Values estimated by a neural network for real and hypothetical materials (not calculations).

With ML-r²SCAN, we obtain for a (112) slab of HNNa4 in #88 an E_vac − E_VBM of 2.43 eV.